Nb(110) on In2O3(110) (bixbyite structure) by ML-r²SCAN+rVV10 with HSE06 band edges → φBn -0.58 eV
CuPd(110) on MgWO4(−111) (wolframite structure) by ML-r²SCAN+rVV10 with HSE06 band edges → φBn 1.07 eV
Ga(010)/InTaO4(−111) interface by ML-r²SCAN+rVV10 with HSE06 band edges → φBn 1.71 eV
Sr(111)/KCl(001) interface by ML-r²SCAN+rVV10 with HSE06 band edges → φBn 1.02 eV